Neural-network predictions for possibly hypothetical materials (not first-principles results)

Calculations on amorphous Si52Ta24Y17Mg7 oxide with an ML model of a learned potential yield a specific mass of 4.16 g/cm³.

With an ML model of a learned potential, we obtain for melt-quenched amorphous Ge31.5Mg2.7O65.8 a specific mass of 3.19 g/cm³.

Calculations on amorphous Si45Al28Sr17Ti10 oxynitride with 34% N with an ML model of a learned potential yield a specific mass of 3.18 g/cm³.

Calculations on melt-quenched amorphous Si20.1Al11.5Sc4.3O64 with an ML model of a learned potential yield a specific mass of 2.51 g/cm³.

With an ML model of a learned potential, we obtain for melt-quenched amorphous Al19.3Ta10.4Y8.9O47.2N14.1 a specific mass of 5.33 g/cm³.

Calculations on melt-quenched amorphous germanium-silicon-sulfur (18 at.% Ge, 16 at.% Si and 66 at.% S) with an ML model of a learned potential yield a specific mass of 2.00 g/cm³.

Calculations on melt-quenched amorphous Si25.4La6.1Mg4.3O64.2 with an ML model of a learned potential yield a specific mass of 3.06 g/cm³.

With an ML model of a learned potential, we obtain for amorphous Ta44Sc30Ga26 oxide a specific mass of 5.74 g/cm³.

With an ML model of a learned potential, we obtain for amorphous Ge27Si9S64 a specific mass of 2.45 g/cm³.

Calculations on melt-quenched amorphous Si15.9Ta11.2Y9O45.4N18.5 with an ML model of a learned potential yield a specific mass of 5.23 g/cm³.

Calculations on amorphous Si38Y38Sc24 oxide with an ML model of a learned potential yield a specific mass of 3.87 g/cm³.

With an ML model of a learned potential, we obtain for melt-quenched amorphous Si32.4Ta3.6O44.1N19.8 a specific mass of 3.15 g/cm³.

Calculations on melt-quenched amorphous Si28.7Sc9.1O44.8N17.4 with an ML model of a learned potential yield a specific mass of 2.79 g/cm³.

Calculations on amorphous As95Sc5 oxide with an ML model of a learned potential yield a specific mass of 3.52 g/cm³.

With an ML model of a learned potential, we obtain for melt-quenched amorphous Sr17.8Si11.2Al9.9Y2.5O58.7 a specific mass of 3.66 g/cm³.

Calculations on melt-quenched amorphous germanium-arsenic-tellurium (28 at.% Ge, 48 at.% As and 24 at.% Te) with an ML model of a learned potential yield a specific mass of 5.01 g/cm³.

Calculations on melt-quenched amorphous germanium-arsenic-tellurium-selenium (8 at.% Ge, 21 at.% As, 13 at.% Te and 58 at.% Se) with an ML model of a learned potential yield a specific mass of 4.37 g/cm³.

Calculations on amorphous As55Al34Y11 oxynitride with 40% N with an ML model of a learned potential yield a specific mass of 4.10 g/cm³.

Calculations on melt-quenched amorphous silicon-arsenic-tellurium-selenium (23 at.% Si, 28 at.% As, 41 at.% Te and 8 at.% Se) with an ML model of a learned potential yield a specific mass of 4.36 g/cm³.

Calculations on melt-quenched amorphous Si20.8Al19.2O39N21 with an ML model of a learned potential yield a specific mass of 2.79 g/cm³.

Calculations on melt-quenched amorphous antimony-selenium (16 at.% Sb and 84 at.% Se) with an ML model of a learned potential yield a specific mass of 4.61 g/cm³.

With an ML model of a learned potential, we obtain for melt-quenched amorphous Al36.6Mg7.5O43.1N12.9 a specific mass of 2.92 g/cm³.

Calculations on amorphous Sb62Si38 oxynitride with 26% N with an ML model of a learned potential yield a specific mass of 4.42 g/cm³.

With an ML model of a learned potential, we obtain for amorphous Al54As43Sr3 oxynitride with 15% N a specific mass of 3.55 g/cm³.

Calculations on melt-quenched amorphous Si30.9Sc7.7O37.4N23.9 with an ML model of a learned potential yield a specific mass of 2.84 g/cm³.

Calculations on melt-quenched amorphous gallium-arsenic-tellurium-sulfur (18 at.% Ga, 6 at.% As, 12 at.% Te and 64 at.% S) with an ML model of a learned potential yield a specific mass of 3.29 g/cm³.

With an ML model of a learned potential, we obtain for amorphous Al63Si32Ti5 oxide a specific mass of 2.66 g/cm³.

With an ML model of a learned potential, we obtain for melt-quenched amorphous Si15.8Sc15.1Y3.3Al2.6O63.2 a specific mass of 3.19 g/cm³.

Calculations on melt-quenched amorphous Ge30.6Ca4.2O65.3 with an ML model of a learned potential yield a specific mass of 3.35 g/cm³.

Calculations on amorphous As78Al22 oxide with an ML model of a learned potential yield a specific mass of 3.32 g/cm³.

With an ML model of a learned potential, we obtain for melt-quenched amorphous Ge26.5Al7.6Sr2.2O58N5.7 a specific mass of 3.49 g/cm³.

With an ML model of a learned potential, we obtain for amorphous Sb34Te54S12 a specific mass of 5.74 g/cm³.